Estimates, from a fitted model

compound | ML-estimated band gap E_g [eV]
YbI<sub>2.46</sub>F<sub>0.54</sub> | 2.57
Cr5CuS8 | 0.97
Rb<sub>1.56</sub>Ni<sub>0.58</sub>Ti<sub>7.42</sub>O<sub>16</sub> | 2.59
AgInGe<sub>3</sub>Se<sub>8</sub> | 1.86
Mn<sub>0.01</sub>Zn<sub>0.99</sub>SnCu<sub>2</sub>S<sub>4</sub> | 1.51
Br<sub>0.7</sub>C<sub>2</sub>CdCl<sub>1.3</sub>H<sub>3</sub>N<sub>3</sub>S | 4.00
lithium platinum chloride (Li2PtCl4) | 2.20
Bi<sub>3.65</sub>La<sub>0.35</sub>Ti<sub>3</sub>O<sub>12</sub> | 3.57
RbGd2AgS4 (Cmcm) | 2.32
Ga2Mn0.61Se4Zn0.39 | 2.45
K<sub>3</sub>RbSn<sub>3</sub>Se<sub>8</sub> | 2.10
CsCoSe<sub>2</sub> | 0.98
Pb<sub>0.4</sub>Ca<sub>0.3</sub>Sr<sub>0.3</sub>Mo<sub>0.85</sub>W<sub>0.15</sub>O<sub>4</sub> | 3.50
Cs2RbTaSe4 | 2.73
Sb<sub>2</sub>H<sub>42</sub>C<sub>18</sub>N<sub>3</sub>O<sub>9</sub> | 4.34
Ga0.878In0.122As0.1Sb0.9 | 0.59
La4GdAl3O12 (R32) | 6.17
Cd<sub>0.75</sub>Sn<sub>0.25</sub>O (Pnma, #62) | 2.07
Mn(InO<sub>3</sub>)<sub>2</sub> | 1.52
Ho3AuGeS7 (P63) | 2.34
Cs<sub>3.85</sub>Rb<sub>0.15</sub>PbI<sub>6</sub> | 3.30
Li<sub>3</sub>Ge<sub>2</sub>Bi<sub>2</sub>BS<sub>8</sub> | 1.98
Na<sub>3</sub>Y<sub>2</sub>Rh<sub>3</sub>O<sub>9</sub> | 1.87
La<sub>0.2</sub>Pr<sub>0.8</sub>FeAsO | 0.31
Na<sub>5</sub>Y<sub>3</sub>Re<sub>2</sub>S<sub>6</sub>O<sub>26</sub> | 2.36
Ag<sub>1.9</sub>Rb<sub>1.1</sub>YF<sub>6</sub> | 4.52
Li<sub>6</sub>SnBrN<sub>3</sub> | 2.71
BrSi<sub>3</sub>As<sub>3</sub> | 1.69
Ag<sub>4</sub>H<sub>2</sub>S<sub>2</sub>O<sub>9</sub> | 3.68
W<sub>0.85</sub>Mo<sub>0.15</sub>S<sub>2</sub> | 2.09
Tb0.25BaYb0.75Co4O7 | 1.38
Ge<sub>3</sub>Sb<sub>12</sub>PbS<sub>23</sub> | 1.62